Estimated by a model fitted to DFT

P63/mcm Ti5Si3(10-10)/P-6m2 WN(10-10)
functional: ML-r²SCAN+rVV10
work of separation: 4.1 J/m²

Fm-3m Co2MnSn(100)/Cmcm NiB(010)
functional: ML-r²SCAN+rVV10
work of separation: 4.7 J/m²